Machine-learning estimates, not calculations

At the ML-predicted r2SCAN+rVV10 level, Fm-3m LiBr(100) on Fm-3m Cs2TeBr6(111) shows a W_sep of 0.2 J/m².
According to ML-predicted r2SCAN+rVV10, Fm-3m Al(110) on Fd-3m SrPd2(100) has a W_sep of 2.9 J/m².
According to ML-predicted r2SCAN+rVV10, P63/mmc NiSb(0001) grown on P6/mmm YB2(11-20) has a W_sep of 3.5 J/m².
According to ML-predicted r2SCAN+rVV10, C2221 Y3TaO7(010) grown on Fd-3m C(100) has a W_sep of 2.5 J/m².
At the ML-predicted r2SCAN+rVV10 level, Fm-3m Co2MnGe(100) grown on P63/mmc Ru(0001) shows a W_sep of 4.9 J/m².
At the ML-predicted r2SCAN+rVV10 level, I4/mcm SrS2(100) grown on C2/m As2Te3(001) shows a W_sep of 0.5 J/m².
According to ML-predicted r2SCAN+rVV10, P21/m Nb2Se3(10-1) on Fm-3m Co2MnAl(111) has a W_sep of 2.1 J/m².
According to ML-predicted r2SCAN+rVV10, Fm-3m Rh(111) on I-42d CuGaSe2(101) (remark: this method failed a lab check: work of separation) has a W_sep of 2 J/m².